Properties predicted by machine learning for materials that may not exist (not first-principles results).

amorphous 65.8SiO$_2$·18.8La$_2$O$_3$·15.4Al$_2$O$_3$
functional: ML-r2SCAN+rVV10
remark: a learned potential made the glass
formation energy per atom (E$_{form}$): -3.28 eV per atom